Estimates, from a fitted model

ML-estimated volume per atom [Å³]
CuC₁₀Br₅, 19.56
Sn5S5Br, 25.4
Fe₂Cu₆SiGa₈, 13.84
CS0.95Se0.05, 21.2
EuLi₃Ba₂O₇ [#47], 13.34
TaH₅P₃HgCl₅, 19.55
Sr₀.₂₅Co₀.₇₅Ge₄RuO₁₀, 12.13
Ag₂CdSc₂Nd₂Ge₄, 20.8